BGa2Ni2 [P-3m1] was studied in ML-DFT (r2SCAN), where its plasma frequency equals 5.09 eV.

MgMoRh2 [P4/mmm] was studied in ML-DFT (r2SCAN), where its plasma frequency equals 6.39 eV.

Ge12RhRu7 [P-4] was studied in ML-DFT (r2SCAN), where its plasma frequency equals 1.63 eV.

Al2InIr [Cmcm] was studied in ML-DFT (r2SCAN), where its plasma frequency equals 4.65 eV.

Within ML-r2SCAN+rVV10, Sc5Ga2Bi [I4/mcm] is found to have a plasma frequency of 1.81 eV.

Within ML-DFT (r2SCAN), B4MoSc [Cmmm] is found to have a plasma frequency of 3.33 eV.

Co3GdIr4Mn4V4 [P4] was studied in ML-DFT (r2SCAN), where its plasma frequency equals 2.39 eV.

AlMgScZn [F-43m] was studied in ML-DFT (r2SCAN), where its plasma frequency equals 4.65 eV.

Ag2GeY8 [C2/m] was studied in ML-DFT (r2SCAN), where its plasma frequency equals 1.69 eV.

Within ML-DFT (r2SCAN), Si6SrY2 [P6/mmm] is found to have a plasma frequency of 5.67 eV.

GeNbPd5 [P4/mmm] was studied in ML-DFT (r2SCAN), where its plasma frequency equals 2.88 eV.

AlFe8Sn2Zr [Pm] was studied in ML-DFT (r2SCAN), where its plasma frequency equals 2.82 eV.

K2Nb2O5 [P4_2/mmc] was studied in ML-r2SCAN+U, where its plasma frequency equals 3.48 eV.

Within ML-DFT (r2SCAN), Ga2Mg2Pd3Zn [P4/mmm] is found to have a plasma frequency of 6.97 eV.

Ni12Si7Ti2 [P-6] was studied in ML-DFT (r2SCAN), where its plasma frequency equals 1.96 eV.

Ba2CCo2Ge [Immm] was studied in ML-DFT (r2SCAN), where its plasma frequency equals 2.16 eV.